# Output of a DFT surrogate

Crystal; Symmetry; System; Theory; Remark; Result
ReWO5; P-1, #2; -; ML-r2SCAN+U, with HSE06's ε∞; -; static dielectric constant 28.5
TiTa2Si2; P4/mbm, #127; -; ML-r²SCAN; -; bulk modulus 203 GPa
LiTi2F4(2 0 1) surface; C2/m, #12; -; an ML model of the study of adsorption in HSE06+D4 (starting from r2SCAN's structures); -; adsorption energy of HCOO by HSE06+D4 -2.52 eV
LaHfScFe; Cmcm; -; ML-r²SCAN; -; shear modulus 24.5 GPa
In0.5Ga0.5P/Zn0.375Mg0.625S on InP(001); -; -; ML-HSE06+SOC; this method failed a lab check; hole barrier from the first layer into the second 1.44 eV
SrZr4(PO4)6; R-3; La on Sr's site; ML-HSE06; further charges may be stable; transition level above valence band (+1/0) 5.41 eV
amorphous Hf77Te15Nb8 oxide; -; -; ML-r2SCAN+rVV10; a learned potential made the glass; Young's modulus 120 GPa
Mn2SnTcO6; Pc; -; ML-r2SCAN+U; -; bulk modulus 177 GPa
Se-S-Sn glass (30 at.% S and 11 at.% Sn, balance Se); -; -; ML-r2SCAN+rVV10; a learned potential made the glass; formation energy -0.01 eV/atom
Hf19.1Te8.3La6Y4.1O47.5N15 glass; -; -; ML-r2SCAN+rVV10; a learned potential made the glass; Young's modulus 106 GPa
Bi; R-3m, #166; dilute-limit Al incorporation; ML-r2SCAN+rVV10; -; heat of solution from its element 0.83 eV
ordered Na0.5Li0.5AlF4; P31m, #157; -; ML-r²SCAN; -; formation energy -3.62 eV/atom
BaCu4SbAs2; P4/mmm; -; ML-r²SCAN; -; shear modulus 26.5 GPa
Cmcm TiSi2(001) on P42/mnm GeO2(110); -; -; ML-r2SCAN+rVV10 with HSE06 band edges; this method failed a lab check; electron barrier 0.26 eV
C16H10BrFO4; P-1, #2; -; ML-r2SCAN+rVV10; -; hole mass 9.2 m_e
Rb2Y3MnCu2Sb2S5(1 1 2) surface; I4mm, #107; -; ML-r²SCAN; -; surface energy 0.53 J/m2